Estimates from a network trained on simulations for real and hypothetical materials (not simulated directly)

[ML-r2SCAN+rVV10] UCa₂Na₃Te₆ (No. 91), (001) surface plane: surface energy σ = 0.41 J m-2
[ML-DFT-r2SCAN] a-Hf₂₇Al₉O₅₇N₇ (remark: a learned potential made the glass): static k value = 17.9
[an ML model of a dielectric-dependent hybrid with spin–orbit coupling] junction between La₀.₅Bi₀.₅Al₀.₇₅In₀.₂₅O₃ and barium stannate grown on BiInO₃(001) (remark: this method failed a lab check): valence-band offset (La₀.₅Bi₀.₅Al₀.₇₅In₀.₂₅O₃ minus BaSnO₃) = 0.85 eV
[ML-r2SCAN+rVV10 with HSE06 band edges] P212121 KAs(001) on F-43m CdTe(110): valence-band offset (KAs minus CdTe) = 1.31 eV
[ML-r2SCAN+rVV10] Ir₃RuLa₂ (No. 164): predicted VBM–CBM gap = 0.00 eV
[ML-r2SCAN and r2SCAN+rVV10] NiBi₂S₄ (No. 12): ε_inf = 11.2
[ML-DFT-r2SCAN] Ac₂H₃P₃O₉ (No. 176), (12-31) surface plane, from the bulk band edges: ionization potential = 7.12 eV
[ML-DFT-r2SCAN] Mo₂Hf₄Sr₃N₃ (No. 11): shear modulus = 43.3 GPa
[ML-DFT-HSE06] NaTaF6 (I-42m), interstitial F (remark: further charges may be stable): ε(0/1-) − Ev = 2.88 eV
[ML-r2SCAN+rVV10 with HSE06 band edges] C2/m NbTe2(10-1) on I4/mmm Sr2TiO4(001) (remark: this method failed a lab check): n-type Schottky barrier = 2.65 eV
[ML-r2SCAN+rVV10] K5In14AgSb7P2N7 (Pmn21), (110) surface: ionization potential = 3.97 eV
[ML-DFT-r2SCAN] a-HfSiO₄ covered by crystalline tungsten carbide, interfacial oxygen 2 nm⁻² (remark: a learned potential made the glass; this method failed a lab check): Φm,eff = 5.17 eV